Surrogate-model predictions

Q: What does surrogate HSE06 give for a pair made of P replacing Ga and the vanadium interstitial in gallium(III) antimonide?
A: The pairing energy (neutral pair from neutral constituents, > 0 is attractive) is 0.83 eV.

Q: What does estimated HSE06 give for C on P's site next to Sb on In's site in zinc-blende InP (space group F-43m) (remark: shallow levels aren't counted)?
A: The transition level ε(+/0) measured from the VBM is 1.16 eV.

Q: What does ML-estimated HSE06 give for the Sr_W–V_S complex in tungstenite (tungsten(IV) sulfide) (space group P63/mmc) (remark: shallow levels aren't counted)?
A: The transition level ε(0/-) measured from the VBM is 0.7 eV.

Task: estimate the ML-HSE06 result for the S_O–W_In complex in bixbyite diindium trioxide (remark: shallow levels aren't counted).
Answer: transition level ε(5+/3+) measured down from the CBM 1.84 eV

Task: estimate the ML-predicted HSE06 result for the Ge_In–Be_i complex in indium gallium zinc oxide (space group P2/m) (ordered alloy).
Answer: pairing energy (Ge_In^{+} + Be_i^{2+} + 2 e⁻ → (Ge_In-Be_i)^{+}, > 0 is attractive) -0.43 eV

Q: What does ML-predicted HSE06 give for the N_O–P_O complex in hafnium zirconate (space group Pc) (ordered alloy)?
A: The pairing energy (N_O^{-} + P_O^{+} → (N_O-P_O)^{0}, > 0 is attractive) is 1.25 eV.

Task: estimate the ML-estimated HSE06 result for the Ca_Al–Cr_i complex in α-aluminum(III) oxide.
Answer: pairing energy (neutral pair from neutral constituents, > 0 is attractive) 5.09 eV

Task: estimate the ML-predicted HSE06 result for the Hf_O–S_O complex in hafnon (hafnium(IV) silicate) (remark: shallow levels aren't counted).
Answer: transition level ε(-/2-) measured from the VBM 6.05 eV

Task: estimate the ML-predicted HSE06 result for the N_Se–Sr_W complex in 2H-tungsten(IV) selenide (space group P63/mmc) (remark: shallow levels aren't counted).
Answer: transition level ε(0/-) measured from the VBM 0.47 eV

Q: What does estimated HSE06 give for Mo on Zr's site next to interstitial Na in monoclinic ZrO2 (space group P21/c)?
A: The pairing energy (Fermi level in the middle of the gap, > 0 is attractive) is -0.14 eV.

Q: What does ML-estimated HSE06 give for interstitial Mn next to interstitial O in 4H-SiC (space group P63mc) (remark: shallow levels aren't counted)?
A: The transition level ε(0/-) measured from the VBM is 2.41 eV.

Task: estimate the surrogate HSE06 result for the F_O–Li_i complex in β-gallium sesquioxide (space group C2/m).
Answer: pairing energy (Fermi level in the middle of the gap, > 0 is attractive) -0.39 eV

Q: What does ML-HSE06 give for the Se_N–Ga_i complex in gallium mononitride?
A: The pairing energy (neutral pair from neutral constituents, > 0 is attractive) is -0.15 eV.

Q: What does ML-r²SCAN give for vacancy-mediated Zr diffusion on the Si sublattice in elemental silicon (+1 charge state)?
A: The migration barrier is 1.95 eV.

Task: estimate the ML-predicted r²SCAN result for Ga migration by the vacancy mechanism in NiSi (space group Pnma) (orthorhombic, on Si's site, paired with a vacancy of Si).
Answer: migration barrier 1.69 eV

Q: What does ML-predicted HSE06 give for the Ga_O–Li_Si complex in zirconium(IV) silicate (space group I41/amd)?
A: The pairing energy (neutral pair from neutral constituents, > 0 is attractive) is 7.61 eV.

Task: estimate the ML-predicted r²SCAN result for diffusion of interstitial P in bixbyite yttrium sesquioxide (+3 charge state).
Answer: migration barrier 1.91 eV

Q: What does estimated HSE06 give for the V_O–H_i complex in alpha-quartz silicon(IV) oxide?
A: The pairing energy (neutral pair from neutral constituents, > 0 is attractive) is 1.08 eV.

Q: What does ML-estimated HSE06 give for the As_Ge–Ti_Ge complex in rutile germanium(IV) oxide (space group P42/mnm)?
A: The pairing energy (neutral pair from neutral constituents, > 0 is attractive) is 0.08 eV.

Task: estimate the ML-HSE06 result for the Re_Al–V_As complex in aluminium arsenide (remark: shallow levels aren't counted).
Answer: transition level ε(+/0) measured down from the CBM 1.09 eV

Q: What does ML-predicted HSE06 give for Mn on C's site next to O on C's site in C (space group Fd-3m) (remark: shallow levels aren't counted)?
A: The transition level ε(-/2-) measured down from the CBM is 0.18 eV.

Q: What does surrogate HSE06 give for the Be_La–Sr_La complex in hexagonal lanthanum sesquioxide?
A: The pairing energy (Be_La^{+} + Sr_La^{-} → (Be_La-Sr_La)^{0}, > 0 is attractive) is 0.5 eV.

Task: estimate the estimated HSE06 result for the Mg_Ga–C_i complex in gallium monoarsenide.
Answer: pairing energy (Mg_Ga^{-} + C_i^{2+} → (Mg_Ga-C_i)^{+}, > 0 is attractive) 1.1 eV

Q: What does ML-r²SCAN give for vacancy-mediated Sc diffusion on the N sublattice in WC-type tantalum(III) nitride?
A: The migration barrier is 4.64 eV.

Q: What does surrogate HSE06 give for the C_O–N_O complex in zinc monoxide?
A: The pairing energy (C_O^{2+} + N_O^{+} → (C_O-N_O)^{3+}, > 0 is attractive) is 3.56 eV.

Task: estimate the ML-estimated HSE06 result for the Lu_Zn–H_i complex in zinc monoselenide (remark: shallow levels aren't counted).
Answer: transition level ε(2+/0) measured from the VBM 1.17 eV

Task: estimate the estimated HSE06 result for the Cd_Al–Ni_i complex in aluminium nitride.
Answer: pairing energy (Fermi level at the valence band maximum, > 0 is attractive) 0.41 eV

Task: estimate the ML-predicted HSE06 result for Al on B's site next to Ga on B's site in h-BN (space group P63/mmc).
Answer: pairing energy (neutral pair from neutral constituents, > 0 is attractive) -0.1 eV

Task: estimate the estimated HSE06 result for the I_S–Mo_i complex in molybdenite (moly disulfide) (space group P63/mmc).
Answer: pairing energy (I_S^{+} + Mo_i^{2+} → (I_S-Mo_i)^{3+}, > 0 is attractive) -1.02 eV

Task: estimate the surrogate HSE06 result for Zr migration by the vacancy mechanism in ZnTe (space group F-43m) (zinc-blende, on Zn's site, paired with a vacancy of Zn, charge 0).
Answer: migration barrier 1.51 eV

Task: estimate the estimated HSE06 result for the N_O–V_O complex in monoclinic hafnium(IV) oxide.
Answer: pairing energy (Fermi level at the host's own trapped hole's level, > 0 is attractive) -1.52 eV

Task: estimate the estimated HSE06 result for the Be_Si–P_Ge complex in zinc-blende SiGe (ordered alloy).
Answer: pairing energy (Be_Si^{2-} + P_Ge^{+} → (Be_Si-P_Ge)^{-}, > 0 is attractive) 1 eV